Estimated by a model fitted to DFT

[surrogate r2SCAN+rVV10] film of Cr (110) on Gd₂BiO₂ (001): interfacial work of separation = 2.73 J/m^2
[surrogate r2SCAN+rVV10] film of ScAl₃ (100) on Na (100): interfacial work of separation = 1.03 J/m^2
[surrogate r2SCAN+rVV10] film of Yb₃Si₅ (10-11) on Ba₂ZrS₄ (001) (remark: this method failed a lab check: work of separation): interfacial work of separation = 0.84 J/m^2
[surrogate r2SCAN+rVV10] film of Sr₃SnO (110) on Ru₂B₃ (10-10): interfacial work of separation = 1.67 J/m^2
[surrogate r2SCAN+rVV10] film of Li (110) on Ti₂AlN (0001): interfacial work of separation = 2.09 J/m^2
[surrogate r2SCAN+rVV10] film of Tm (0001) on Ni₃Se₂ (10-11): interfacial work of separation = 3.15 J/m^2
[surrogate r2SCAN+rVV10] I4/mmm Gd2BiO2(101) on P63/mmc Co(10-10): interfacial work of separation = 2.09 J/m^2
[surrogate r2SCAN+rVV10] P63/mmc InSe(0001) on Fm-3m HgF2(111): interfacial work of separation = 0.5 J/m^2
[surrogate r2SCAN+rVV10] Cc Cu2SiSe3(010) on Pm-3m Na3OCl(110): interfacial work of separation = 0.35 J/m^2
[surrogate r2SCAN+rVV10] film of SrNbO₃ (100) on Co₂MnSi (110): interfacial work of separation = 2.59 J/m^2
[surrogate r2SCAN+rVV10] Fm-3m NdSe(100) on F-43m ZnS(110) (remark: this method failed a lab check: work of separation): interfacial work of separation = 0.7 J/m^2
[surrogate r2SCAN+rVV10] Fm-3m YB12(110) on P6/mmm TaB2(10-11): interfacial work of separation = 3.02 J/m^2
[surrogate r2SCAN+rVV10] P212121 GeF2(011) on P21/c Ca3WO6(001): interfacial work of separation = 1.47 J/m^2
[surrogate r2SCAN+rVV10] film of CoSi (110) on ZrSiO₄ (100) (remark: this method failed a lab check: work of separation): interfacial work of separation = 0.97 J/m^2
[surrogate r2SCAN+rVV10] F-43m InSb(100) on R3m MoS2(0001): interfacial work of separation = 0.27 J/m^2
[surrogate r2SCAN+rVV10] P-6c2 BaTiSi3O9(0001) on Cmc21 Ag2GeS3(010): interfacial work of separation = 1.02 J/m^2